Machine-learning estimates, not calculations

| Formula | Functional | Remark | Work of separation [J m⁻²] |
|---|---|---|---|
| GaP(110) [F-43m]/TiNb3O6(10-11) [R-3] interface | surrogate r2SCAN+rVV10 | - | 0.9 |
| ScGe(010) [Cmcm]/HfGeTe4(010) [Cmc21] interface | surrogate r2SCAN+rVV10 | this method failed a lab check: work of separation | 0.9 |
| interface between Rh(111) and Ca-terminated orthorhombic perovskite-structured CaZrO3(010) | surrogate r2SCAN+rVV10 | this method failed a lab check: a work of adhesion's change between two substrates | 1.4 |
| P63/mmc La(0001) on Cmcm Hf3AlN(021) | surrogate r2SCAN+rVV10 | - | 2.5 |
| P63/mmc Ru2B3(10-10) on R-3m PtCoO2(11-20) | surrogate r2SCAN+rVV10 | - | 3 |
| PtSn2(111) [Fm-3m]/RbDyS2(0001) [R-3m] interface | surrogate r2SCAN+rVV10 | this method failed a lab check: work of separation | 0.3 |
| Cmce Ga(111) on P63/mmc Zr(10-11) | surrogate r2SCAN+rVV10 | - | 3.2 |
| I4/mcm Co2B(110) on Cmcm NiB(010) | surrogate r2SCAN+rVV10 | - | 4.2 |
| F-43m ErNiSb(110) on F-43m CdTe(110) | surrogate r2SCAN+rVV10 | - | 1.5 |
| FeSn(20-21) [P6/mmm]/Rh(100) [Fm-3m] interface | surrogate r2SCAN+rVV10 | - | 3.7 |
| Fm-3m Ir(110) on Pm-3m SrTiO3(100) | surrogate r2SCAN+rVV10 | this method failed a lab check: work of separation | 2 |
| Pr(0001) [P63/mmc]/Bi2O2Se(112) [I4/mmm] interface | surrogate r2SCAN+rVV10 | this method failed a lab check: work of separation | 2.4 |
| Ti3O(10-10) [P-31c]/GdSb(100) [Fm-3m] interface | surrogate r2SCAN+rVV10 | - | 2.6 |
| Pt(100) [Fm-3m]/AgLaOS(102) [P4/nmm] interface | surrogate r2SCAN+rVV10 | this method failed a lab check: work of separation | 2.1 |
| VIr3(110) [Pm-3m]/Sb2S3(100) [Pnma] interface | surrogate r2SCAN+rVV10 | this method failed a lab check: work of separation | 2.6 |
| NbRu(101) [P4/mmm]/TaRuSb(110) [F-43m] interface | surrogate r2SCAN+rVV10 | this method failed a lab check: work of separation | 4 |
| BaNb7O9(001) [P4/mmm]/BiCuS2(001) [Pnma] interface | surrogate r2SCAN+rVV10 | this method failed a lab check: work of separation | 1 |
| PdAs2(100) [Pa-3]/Mo(110) [Im-3m] interface | surrogate r2SCAN+rVV10 | - | 3.4 |
| PtSn(10-10) [P63/mmc]/Ag(100) [Fm-3m] interface | surrogate r2SCAN+rVV10 | - | 1.6 |
| TiIr3(100) [Pm-3m]/Sr2Ru3O10(10-1) [C2/m] interface | surrogate r2SCAN+rVV10 | - | 4.9 |
| Pt(110) [Fm-3m]/Si(111) [Fd-3m] interface | surrogate r2SCAN+rVV10 | this method failed a lab check: work of separation | 4.2 |
| Ba3SnO(111) [Pm-3m]/Hf2S(0001) [P63/mmc] interface | surrogate r2SCAN+rVV10 | - | 2.2 |
| interface between La(001) and zircon-structured ZrSiO4(101) | surrogate r2SCAN+rVV10 | this method failed a lab check: a work of adhesion's change between two substrates | 1.9 |
| TiSi(001) [Pnma]/Ta2O5(100) [C2/c] interface | surrogate r2SCAN+rVV10 | this method failed a lab check: work of separation | 1.2 |
| Mo5Si3(101) [I4/mcm]/LaCd(111) [Pm-3m] interface | surrogate r2SCAN+rVV10 | - | 2.9 |
| Rb2Se(111) [Fm-3m]/MnF2(101) [P42/mnm] interface | surrogate r2SCAN+rVV10 | - | 0.7 |
| interface between CuZn(110) and β-NaFeO2-structured LiGaO2(100) | surrogate r2SCAN+rVV10 | this method failed a lab check: a work of adhesion's change between two substrates | 1.6 |
| Ba(110) on Li2CO3(001) (zabuyelite structure) | surrogate r2SCAN+rVV10 | this method failed a lab check: a work of adhesion's change between two substrates | 0.6 |
| ScSe(100) [Fm-3m]/Pt2Si(112) [I4/mmm] interface | surrogate r2SCAN+rVV10 | - | 2.2 |
| Cu(110) [Fm-3m]/NdN(100) [Fm-3m] interface | surrogate r2SCAN+rVV10 | this method failed a lab check: work of separation | 2 |
| CaAg(001) [Cmcm]/Pt2Si(112) [I4/mmm] interface | surrogate r2SCAN+rVV10 | - | 2.8 |
| C2/m TiO(201) on Pm-3m KMgF3(100) | surrogate r2SCAN+rVV10 | this method failed a lab check: work of separation | 0.9 |